Cu₅GaSb₂ [P2₁/m, no. 11]
functional: ML-r2SCAN
resistivity times mean free path along worst axis: 19.4 ×10⁻¹⁶ Ω m²

Hf3Pt2Ga4 [C2/m]
functional: ML-r2SCAN
resistivity times mean free path along worst axis: 31.5 ×10⁻¹⁶ Ω m²

Zr₄Fe₆CoAl [P3̄m1, no. 164]
functional: ML-r2SCAN
resistivity times mean free path along worst axis: 30.6 ×10⁻¹⁶ Ω m²

Nb₂ZnGa₂In₃ [P4̄m2, no. 115]
functional: ML-r2SCAN
resistivity times mean free path along worst axis: 42.5 ×10⁻¹⁶ Ω m²

LaPd2GeSb [P4/nmm]
functional: ML-r²SCAN+rVV10
resistivity times mean free path along worst axis: 28.8 ×10⁻¹⁶ Ω m²

W5GaSn4 [P4/mmm]
functional: ML-r2SCAN
resistivity times mean free path along worst axis: 61 ×10⁻¹⁶ Ω m²

YNiMnAl₅ [Imm2, no. 44]
functional: ML-r2SCAN
resistivity times mean free path along worst axis: 29.7 ×10⁻¹⁶ Ω m²

HoNiMg [Pnma, no. 62]
functional: ML-r2SCAN
resistivity times mean free path along worst axis: 23.9 ×10⁻¹⁶ Ω m²

MgPtZn₂ [Cmcm, no. 63]
functional: ML-r2SCAN
resistivity times mean free path along worst axis: 16.8 ×10⁻¹⁶ Ω m²

Au₂ZrCu₂ [P4/mbm, no. 127]
functional: ML-r2SCAN
resistivity times mean free path along worst axis: 22.0 ×10⁻¹⁶ Ω m²

ZrNb₂V₂ [Cmcm, no. 63]
functional: ML-r2SCAN
resistivity times mean free path along worst axis: 22.9 ×10⁻¹⁶ Ω m²

TiSc₂Zn₄In₂Si₂ [Immm, no. 71]
functional: ML-r2SCAN
resistivity times mean free path along worst axis: 32.7 ×10⁻¹⁶ Ω m²

La₄YSn₂Al [R3̄m, no. 166]
functional: ML-r2SCAN
resistivity times mean free path along worst axis: 36.4 ×10⁻¹⁶ Ω m²

FeCo₆Se₆ [C2/m, no. 12]
functional: ML-r²SCAN+rVV10
resistivity times mean free path along worst axis: 76 ×10⁻¹⁶ Ω m²

Sc₂VAl [Pmma, no. 51]
functional: ML-r2SCAN
resistivity times mean free path along worst axis: 49.4 ×10⁻¹⁶ Ω m²

W₂MgFe₃ [P6₃/mmc, no. 194]
functional: ML-r2SCAN
resistivity times mean free path along worst axis: 27.6 ×10⁻¹⁶ Ω m²

V₃Ag₂Al₇ [R3̄m, no. 166]
functional: ML-r2SCAN
resistivity times mean free path along worst axis: 61 ×10⁻¹⁶ Ω m²

LaPdIr₂ [R3m, no. 160]
functional: ML-r2SCAN
resistivity times mean free path along worst axis: 39.8 ×10⁻¹⁶ Ω m²

In₃Pt₂Zn [P222, no. 16]
functional: ML-r2SCAN
resistivity times mean free path along worst axis: 26.9 ×10⁻¹⁶ Ω m²

Sr₂GaAl₃ [Cm, no. 8]
functional: ML-r2SCAN
resistivity times mean free path along worst axis: 62 ×10⁻¹⁶ Ω m²

SrNb₆Sn₆ [P6/mmm, no. 191]
functional: ML-r2SCAN
resistivity times mean free path along worst axis: 40.0 ×10⁻¹⁶ Ω m²

SrNiRu [P21/c]
functional: ML-r2SCAN
resistivity times mean free path along worst axis: 65 ×10⁻¹⁶ Ω m²

Ba₂Zr₄PtAu₃F₁₂ [R3, no. 146]
functional: ML-r2SCAN
resistivity times mean free path along worst axis: 399 ×10⁻¹⁶ Ω m²

Nb₄AlSn [Cmmm, no. 65]
functional: ML-r2SCAN
resistivity times mean free path along worst axis: 20.2 ×10⁻¹⁶ Ω m²